Estimates for ideal, clean interfaces

CuBr(110)/CuInSe2(110)
functional: surrogate r2SCAN+rVV10
ideal work of separation (W_sep): 0.67 J/m²

TaNi2(001)/Ru(10-10)
functional: surrogate r2SCAN+rVV10
ideal work of separation (W_sep): 5.05 J/m²

Mo2N(101)/LaGa2(10-12)
functional: surrogate r2SCAN+rVV10
ideal work of separation (W_sep): 3.66 J/m²

Im-3m Nb(111) on P21/m Zn3Mo2O9(001)
functional: surrogate r2SCAN+rVV10
remark: this method failed a lab check: work of separation
ideal work of separation (W_sep): 2.68 J/m²